Estimated by a model fitted to DFT

compound	functional	remark	work of separation (WoS) [J/m^2]
Immm Nb3B4(101) on Fm-3m Pt(110)	ML-r²SCAN+rVV10	-	5.4
YZn(110)/Mo3Si(100) stack	ML-r²SCAN+rVV10	-	3.2
BaMoO3(100)/SrZnO2(001) stack	ML-r²SCAN+rVV10	this method failed a lab check: work of separation	1.8
NiSb(10-11)/ZnCl2(100) stack	ML-r²SCAN+rVV10	this method failed a lab check: work of separation	1.1
CsS(011)/BaAgSb(0001) stack	ML-r²SCAN+rVV10	-	0.6
Pm-3m HoHg(111) on P-31c Ti3O(0001)	ML-r²SCAN+rVV10	-	3.2
Pm-3m PrHg(111) on P63/mmc CaIn2P2(0001)	ML-r²SCAN+rVV10	this method failed a lab check: work of separation	1.9
TiRu(111)/hexagonal Si3N4(10-10) stack	ML-r²SCAN+rVV10	this method failed a lab check: work of separation	3.5
YbIn(110)/rhombohedral Al2O3(01-12) stack	ML-r²SCAN+rVV10	this method failed a lab check: work of separation	1.2
Pd(111)/Ga(001) stack	ML-r²SCAN+rVV10	-	3.4
BaNb4O6(001)/cubic C(100) stack	ML-r²SCAN+rVV10	this method failed a lab check: work of separation	3.3
KI(100)/CaO2(001) stack	ML-r²SCAN+rVV10	-	0.3